compound; symmetry; system; theory; remark; result
(111) NiSi2Y6 surface; #71; -; ML-DFT (r2SCAN); -; workfunction 3.3 eV
Zn4TeSe3; I-42m; Se vacancy, in the growth that favours it most; ML-r2SCAN with HSE06 band edges; further charges may be stable; defect formation energy with EF halfway between the VBM and CBM 2.1 eV
matlockite-type neodymium oxychloride; -; selenium-for-chlorine substitution; ML-r2SCAN with HSE06 band edges; "further charges may be stable; 4f levels left out"; E(0/-) - E_VBM 2.1 eV
Rb2LiAlBi2; Ibam; -; ML-hybrid DFT (HSE06); -; estimated Eg 1.2 eV
a-Sc0.8Al0.2O1.29N0.14 on a GaP substrate; -; -; ML-r2SCAN with hybrid band edges; "a learned potential made the glass; this method failed a lab check"; conduction-band offset ΔEc (Sc0.8Al0.2O1.29N0.14 minus GaP) 1.4 eV
C6H6KNaO7; #2; sulfur-for-oxygen substitution, at the allowed chemical potentials that minimize its formation energy; ML-r2SCAN+rVV10 with HSE06 band edges; further charges may be stable; defect formation energy with EF halfway between the VBM and CBM 0.8 eV
Pt alloyed with Sr (T = 550 K); -; -; ML-DFT (r2SCAN); -; grain-boundary segregation free energy ΔG_seg -1.5 eV
LaPt5–InGaP2(001) interface; -; -; ML-r2SCAN with HSE06 band edges; this method failed a lab check; electron barrier height 0.9 eV
Al4SiO8; C2/m; Cl on O's site; ML-hybrid DFT (HSE06); further charges may be stable; E(+/0) - E_VBM 5.5 eV
β-Al0.75In0.25GaO3/β-Al0.75In0.5Ga0.75O3 on β-Ga2O3(010); -; -; an ML model of a dielectric-dependent hybrid + SOC; this method failed a lab check; VBM of β-Al0.75In0.25GaO3 relative to β-Al0.75In0.5Ga0.75O3 0.0 eV
Nb3Ga on InGaP2(001); -; -; ML-DFT (r2SCAN); -; interfacial energy -0.1 J/m²
BiOCl monolayer contacted by Cu3Au(111); -; -; ML-r2SCAN+rVV10; -; unrelaxed W_sep 0.4 J/m²
a-(TeO2)0.674(SnO2)0.274(Ga2O3)0.053; -; -; ML-r2SCAN+rVV10; a learned potential made the glass; mass density (ρ) 5.7 g/cm3
Nb2O14PoPu2Rb2; #5; -; ML-hybrid DFT (HSE06); -; estimated Eg 2.5 eV
a-Sr0.8Hf0.2O1.2 on a GaAs substrate; -; -; ML-r2SCAN with hybrid band edges; "a learned potential made the glass; this method failed a lab check"; conduction-band offset ΔEc (Sr0.8Hf0.2O1.2 minus GaAs) 1.5 eV
Ru(0001)/Mo-ended A15-type Mo3Si(001) stack; -; -; ML-r2SCAN+rVV10; this method failed a lab check; W_sep 4.6 J/m²